Approximate values: calculated results with some random noise added.

If you need the binding energy (positive if they attract) (between neutral defects) for the Y_Hf-F_i complex in baddeleyite-type HfO2 (remark: Y_Hf–F_i(0) can rearrange into a lower defect; the host may rearrange around Y_Hf–F_i(0); Y_Hf–F_i can rearrange into a lower defect; the host may rearrange around F_i(0); F_i can rearrange into a lower defect), approximate HSE06 gives 0.92 eV.
The value we adopt for the approximate HSE06 binding energy (positive if they attract) (between neutral defects) of Bi on Ge's site next to interstitial O in diamond-cubic Ge (Fd-3m) is about -0.2 eV.
For Cl on C's site next to interstitial C in 4H-SiC (P63mc) (remark: Cl_C–C_i(0) has rearranged away from the named sites), the approximate HSE06 binding energy (positive if they attract) (between neutral defects) is about 4.15 eV.
We report the approximate HSE06 binding energy (positive if they attract) (between neutral defects) for the S_O-N_i complex in monoclinic HfO2 (remark: S_O–N_i(0) can rearrange into a lower defect; S_O–N_i can rearrange into a lower defect; N_i can rearrange into a lower defect; a level of S_O–N_i may be missing) as -0.18 eV.
For a system consisting of Ga on Al's site next to Ti on Al's site in α-Al2O3 (R-3c), the approximate HSE06 binding energy (positive if they attract) (between neutral defects) is -0.3 eV.
The approximate HSE06 binding energy (positive if they attract) (between neutral defects) for the F_O-Mg_Al complex in corundum (Al2O3) is 8.0 eV.
The approximate HSE06 data give the binding energy (positive if they attract) (between neutral defects) for the N_Si-N_Si complex in c-Si as 3.16 eV.
The binding energy (positive if they attract) (between neutral defects) for the N_O-Nb_Zr complex in m-ZrO2, according to approximate HSE06, is about 2.31 eV.
Our approximate HSE06 estimate of the binding energy (positive if they attract) (between neutral defects) for the Sn_In-Zr_In complex in cubic In2O3 is -0.4 eV.
In the approximate HSE06 description of the Ca_Ga-Sn_Ga complex in wurtzite GaN (No. 186), the binding energy (positive if they attract) (between neutral defects) is about 3.09 eV.
